Surrogate-model predictions

{"formula": "Pm-3m YZn(111) on P63/mmc ZrNi3(10-10)", "xc": "ML-predicted r²SCAN+rVV10", "work of interfacial separation [J/m^2]": 3.49}
{"formula": "Im-3m Na(111) on P-4m2 AlInAs2(100) [zincblende (110)]", "xc": "ML-predicted r²SCAN+rVV10", "remark": "this method failed a lab check: work of separation", "work of interfacial separation [J/m^2]": 1.01}
{"formula": "Sb (0001) on a PrCd (110) substrate", "xc": "ML-predicted r²SCAN+rVV10", "work of interfacial separation [J/m^2]": 1.2}
{"formula": "Zn(0001) on PdCoO2(01−12) (delafossite structure)", "xc": "ML-predicted r²SCAN+rVV10", "remark": "this method has passed no lab check, and failed one on pairs that react", "work of separation (WoS) [J/m^2]": 1.41}
{"formula": "P63/mmc Sr(10-10) on P-3m1 SrMg2N2(0001)", "xc": "ML-predicted r²SCAN+rVV10", "remark": "this method failed a lab check: work of separation", "work of interfacial separation [J/m^2]": 0.59}
{"formula": "ZrAl3 (001) on a PaIr3 (100) substrate", "xc": "ML-predicted r²SCAN+rVV10", "work of interfacial separation [J/m^2]": 6.58}
{"formula": "Hf5Al3N (0001) on an α-W (111) substrate", "xc": "ML-predicted r²SCAN+rVV10", "work of interfacial separation [J/m^2]": 5.39}
{"formula": "VB2 (10-12) on a TbAs (100) substrate", "xc": "ML-predicted r²SCAN+rVV10", "work of interfacial separation [J/m^2]": 2.52}
{"formula": "TiC (100) on a RbHgF3 (100) substrate", "xc": "ML-predicted r²SCAN+rVV10", "remark": "this method failed a lab check: work of separation", "work of interfacial separation [J/m^2]": 2.15}
{"formula": "Ag3Sn (100) on a HfRu (100) substrate", "xc": "ML-predicted r²SCAN+rVV10", "work of interfacial separation [J/m^2]": 2.97}
{"formula": "Ni (001)/N-terminated Ta2N (11−21)", "xc": "ML-predicted r²SCAN+rVV10", "remark": "this method has passed no lab check, and failed one on pairs that react", "work of separation (WoS) [J/m^2]": 3.46}
{"formula": "CuPd (110)/NaF (001)", "xc": "ML-predicted r²SCAN+rVV10", "remark": "this method failed a lab check: a work of adhesion's change between two substrates", "work of separation (WoS) [J/m^2]": 0.48}